{"compound": "Zn2GaO2N", "space_group": "Cmc21", "method": "ML-HSE", "electronic permittivity": 4.20}
{"compound": "monoclinic SnGa₅Sc₃BeO₁₅", "space_group": "C2/m", "method": "ML-r²SCAN", "electronic permittivity": 3.71}
{"compound": "monoclinic HfZnBa₃O₆", "space_group": "P2/c", "method": "ML-HSE", "electronic permittivity": 3.85}
{"compound": "orthorhombic NaTmSe₂", "space_group": "P2₁2₁2₁", "method": "ML-HSE", "electronic permittivity": 5.41}